# A fitted model's guesses for possibly hypothetical materials (not calculations)

At the ML-r2SCAN+rVV10 level, SrPd2In intermetallic in Pna2_1 shows a ρ0λ product of 20.2 ×10⁻¹⁶ Ω m².
At the ML-r2SCAN+rVV10 level, the (100) surface plane of indium tin oxide (In2SnO3) in P-1 shows a position of filled surface states above the valence band edge of 0.163 eV.
At the ML-r2SCAN level, Ru2PdPt3 intermetallic in P4/mmm shows a minimum plasma frequency of 4.70 eV.
According to ML-DD-r2SCANH, As1 H1 O4 Sr1 in I-4 has a difference between the lowest direct and fundamental band gaps (E_dir − Eg) in DD-r2SCANH of 0.071 eV.